Surrogate-model predictions

Task: estimate the ML-r²SCAN+rVV10 result for Tc (0001) on top of RbGeI3 (110) (remark: this method failed a lab check: work of separation).
Answer: separation work 1.45 J m-2

Q: What does ML-r²SCAN+rVV10 give for SiO2 (001) [P43212] on top of Bi2SiO5 (100)?
A: The separation work is 2.54 J m-2.

Task: estimate the ML-r²SCAN+rVV10 result for Cmcm ZrSi2(010) on Pnma Cr3C2(100).
Answer: separation work 4.34 J m-2

Q: What does ML-r²SCAN+rVV10 give for YGe3 (001) on top of Tc (0001)?
A: The separation work is 3.2 J m-2.

Task: estimate the ML-r²SCAN+rVV10 result for TiAl (101) in contact with ZnO (10−10) (wurtzite type) (remark: this method failed a lab check: a work of adhesion's change between two substrates).
Answer: ideal work of separation (W_sep) 2.35 J m-2

Q: What does ML-r²SCAN+rVV10 give for Rb2PbCl6 (110) on top of ScAlO3 (100)?
A: The separation work is 0.45 J m-2.

Q: What does ML-r²SCAN+rVV10 give for Ca3GeO (110) on top of YOF (01-12)?
A: The separation work is 1.03 J m-2.

Q: What does ML-r²SCAN+rVV10 give for SiO2 (001) [I-42d] on top of trigonal Pr2O3 (0001)?
A: The separation work is 2.41 J m-2.

Q: What does ML-r²SCAN+rVV10 give for Cmcm NiB(110) on P-3m1 Nd2O3(0001) (remark: this method failed a lab check: work of separation)?
A: The separation work is 1.41 J m-2.

Q: What does ML-r²SCAN+rVV10 give for PbS (111) on top of RbPrSe2 (0001)?
A: The separation work is 0.86 J m-2.

Q: What does ML-r²SCAN+rVV10 give for NdCd (111) on top of Sr2PdO3 (001) (remark: this method failed a lab check: work of separation)?
A: The separation work is 1.39 J m-2.

Task: estimate the ML-r²SCAN+rVV10 result for Ba2In2O5 (100) on top of Sr2TiO4 (001).
Answer: separation work 1.45 J m-2

Q: What does ML-r²SCAN+rVV10 give for P6/mmm LaZn5(10-10) on P4/mbm Ta3B2(111)?
A: The separation work is 3.87 J m-2.

Q: What does ML-r²SCAN+rVV10 give for Sr (001) in contact with SrMoO4 (001) (scheelite type) (remark: this method failed a lab check: a work of adhesion's change between two substrates)?
A: The ideal work of separation (W_sep) is 0.81 J m-2.

Q: What does ML-r²SCAN+rVV10 give for LaRh2 (110) on top of La2Si2O7 (011) (remark: this method failed a lab check: work of separation)?
A: The separation work is 1.62 J m-2.

Q: What does ML-r²SCAN+rVV10 give for Pm-3m TbHg(110) on I-42d AgGaTe2(101) (remark: this method failed a lab check: work of separation)?
A: The separation work is 1.58 J m-2.

Q: What does ML-r²SCAN+rVV10 give for In (101) on top of Lu2O3 (110) (remark: this method failed a lab check: work of separation)?
A: The separation work is 0.88 J m-2.

Q: What does ML-r²SCAN+rVV10 give for Ca3SiO (100) on top of Cu3TaS4 (110)?
A: The separation work is 1.48 J m-2.

Q: What does ML-r²SCAN+rVV10 give for Ti2AlC (0001) on top of Co2MnSi (111)?
A: The separation work is 4.76 J m-2.

Task: estimate the ML-r²SCAN+rVV10 result for C2/m Sr2Ru3O10(100) on Fm-3m YH2(111).
Answer: separation work 3.3 J m-2

Q: What does ML-r²SCAN+rVV10 give for Pd2Ge (10-10) on top of MgAu (110)?
A: The separation work is 2.28 J m-2.

Task: estimate the ML-r²SCAN+rVV10 result for TaSb2 (20-1) on top of YGe3 (021).
Answer: separation work 1.26 J m-2

Q: What does ML-r²SCAN+rVV10 give for Cu(001) on N-ended Ta2N(0001) (ε-Fe2N structure) (remark: this method has passed no lab check, and failed one on pairs that react)?
A: The ideal work of separation (W_sep) is 2.13 J m-2.

Q: What does ML-r²SCAN+rVV10 give for Rh (110) on top of RbF (100) (remark: this method failed a lab check: work of separation)?
A: The separation work is 0.78 J m-2.